VS(SH) (P21/c) by ML-r²SCAN+U => vibrational Helmholtz energy A_vib at 50 K 91.9 meV per atom